Machine-learning estimates, not calculations

[ML-estimated HSE06] β-Ga₂O₃, Cd–Te defect pair (Cd_Ga–Te_O): binding energy (positive if they attract) (Cd_Ga(-1) + Te_O(0) → Cd_Ga–Te_O(-1)) = 0.16 eV
[estimated HSE06] beta-Si₃N₄, Ag–Hf defect pair (Ag_Si–Hf_Si): binding energy (positive if they attract) (Ag_Si(-2) + Hf_Si(0) → Ag_Si–Hf_Si(-2)) = 0.36 eV
[surrogate HSE06] HfSiO₄ (space group No. 141), complex of a Ga dopant on a Si site and interstitial vanadium: binding energy (positive if they attract) (Ga_Si(-1) + vanadium_i(+3) → Ga_Si–vanadium_i(+2)) = 1.85 eV
[ML-estimated HSE06] monoclinic ZrO₂ (space group No. 14), Sr–C defect pair (Sr_Zr–Cᵢ): binding energy (positive if they attract) (Sr_Zr(-2) + C_i(-2) → Sr_Zr–C_i(-4)) = -0.49 eV
[ML-predicted HSE06] rock-salt MgO, complex of a Br dopant on an O site and interstitial vanadium: binding energy (positive if they attract) (Br_O(-1) + vanadium_i(0) → Br_O–vanadium_i(-1)) = 0.79 eV
[ML-estimated HSE06] 3C-SiC (space group F-43m), As on C's site next to Cr on C's site: binding energy (positive if they attract) (As_C(+1) + Cr_C(+2) → As_C–Cr_C(+3)) = -0.73 eV
[ML-estimated HSE06] InGaZnO₄ (space group No. 10), Al–Cr defect pair (Al_Ga–Crᵢ), long-range-ordered alloy: binding energy (positive if they attract) (Fermi level at the conduction band's bottom) = 0.08 eV
[estimated HSE06] zinc-blende AlAs, Ti–Co defect pair (Ti_Al–Coᵢ): binding energy (positive if they attract) (between neutral defects) = 0.81 eV
[estimated HSE06] hexagonal La₂O₃, Si–Ni defect pair (Si_La–Niᵢ): binding energy (positive if they attract) (Si_La(+1) + Ni_i(0) → Si_La–Ni_i(+1)) = 0.93 eV
[estimated HSE06] zinc-blende GaAs (space group No. 216), Ge–Se defect pair (Ge_Ga–Se_As): binding energy (positive if they attract) (Ge_Ga(+1) + Se_As(+1) + 2 e⁻ → Ge_Ga–Se_As(0)) = 0.07 eV
[surrogate HSE06] zinc-blende InP (space group F-43m), Be on In's site next to F on P's site: binding energy (positive if they attract) (Fermi level at the conduction band's bottom) = 0.59 eV
[ML-estimated HSE06] tetragonal SrTiO₃ (space group No. 140), Mo–O defect pair (Mo_Ti–Oᵢ): binding energy (positive if they attract) (Mo_Ti(+2) + O_i(-2) → Mo_Ti–O_i(0)) = 0.26 eV
[ML-estimated HSE06] zinc-blende Si₀.₅Ge₀.₅, vacancy–Li defect pair (V_Si–Liᵢ), long-range-ordered alloy: binding energy (positive if they attract) (v_Si(0) + Li_i(+1) → v_Si–Li_i(+1)) = 0.46 eV
[ML-HSE06] wurtzite GaN (space group No. 186), Be–N defect pair (Be_Ga–Nᵢ): binding energy (positive if they attract) (Fermi level at the valence band's top) = 2.73 eV
[surrogate HSE06] CaF₂ (space group No. 225), vacancy–Cl defect pair (V_Ca–Clᵢ): binding energy (positive if they attract) (Fermi level at mid-gap) = 0.61 eV
[ML-estimated HSE06] α-Al2O3 (space group R-3c), vacancy of Al next to interstitial O: binding energy (positive if they attract) (v_Al(-3) + O_i(0) → v_Al–O_i(-3)) = 0.81 eV
[ML-HSE06] 2H-WS₂ (space group No. 194), Cd–Cl defect pair (Cd_W–Cl_S): binding energy (positive if they attract) (between neutral defects) = 2.14 eV
[ML-estimated HSE06] ordered Hf₀.₅Zr₀.₅O₂ (space group No. 7), Zn–Mn defect pair (Zn_Zr–Mnᵢ), long-range-ordered alloy: binding energy (positive if they attract) (Zn_Zr(-1) + Mn_i(+4) → Zn_Zr–Mn_i(+3)) = 2.8 eV
[ML-HSE06] diamond-cubic Ge (space group Fd-3m), Zn on Ge's site next to interstitial Ge: binding energy (positive if they attract) (Fermi level at mid-gap) = 1.9 eV
[ML-estimated HSE06] wurtzite BeO (space group P63mc), F on O's site next to interstitial Ni: binding energy (positive if they attract) (F_O(-1) + Ni_i(-2) → F_O–Ni_i(-3)) = 1.51 eV
[surrogate HSE06] wurtzite AlN, Mn–N defect pair (Mn_Al–Nᵢ): binding energy (positive if they attract) (between neutral defects) = 1.7 eV
[ML-predicted HSE06] 2H-MoS₂, Sn–O defect pair (Sn_Mo–Oᵢ): binding energy (positive if they attract) (Sn_Mo(-2) + O_i(0) → Sn_Mo–O_i(-2)) = -0.06 eV
[surrogate HSE06] CuAu-I ordered In₀.₅Ga₀.₅As (space group No. 115), Ti–Y defect pair (Ti_In–Y_In), long-range-ordered alloy: binding energy (positive if they attract) (Ti_In(+1) + Y_In(0) → Ti_In–Y_In(+1)) = 0.02 eV
[surrogate HSE06] HfO2 (space group Pca21), interstitial H next to interstitial Na: binding energy (positive if they attract) (H_i(-1) + Na_i(+1) → H_i–Na_i(0)) = 0.42 eV
[estimated HSE06] alpha-quartz SiO2 (space group P3221), interstitial Be next to interstitial Na: binding energy (positive if they attract) (Fermi level at mid-gap) = -1.36 eV
[surrogate HSE06] cubic CdTe, Ag–As defect pair (Ag_Cd–As_Te): binding energy (positive if they attract) (Ag_Cd(0) + As_Te(-1) → Ag_Cd–As_Te(-1)) = 0.18 eV
[ML-HSE06] zinc-blende ZnSe, Mn–H defect pair (Mn_Zn–Hᵢ): binding energy (positive if they attract) (Mn_Zn(0) + H_i(+1) → Mn_Zn–H_i(+1)) = 0.34 eV
[ML-predicted HSE06] rutile SnO₂, B–Zn defect pair (B_Sn–Zn_Sn): binding energy (positive if they attract) (Fermi level at the conduction band's bottom) = -0.42 eV
[ML-estimated HSE06] bixbyite In₂O₃, Zn–Cu defect pair (Zn_In–Cuᵢ): binding energy (positive if they attract) (between neutral defects) = 2.77 eV
[estimated HSE06] 2H-WSe2 (space group P63/mmc), Re on W's site next to Sn on W's site: binding energy (positive if they attract) (between neutral defects) = 1.14 eV
[ML-predicted HSE06] Si-I, B–Ga defect pair (B_Si–Ga_Si): binding energy (positive if they attract) (B_Si(-1) + Ga_Si(-1) + 2 h⁺ → B_Si–Ga_Si(0)) = 0.2 eV
[ML-HSE06] wurtzite ZnO (space group No. 186), Nb–Si defect pair (Nb_Zn–Si_Zn): binding energy (positive if they attract) (Nb_Zn(+3) + Si_Zn(+2) → Nb_Zn–Si_Zn(+5)) = -2.21 eV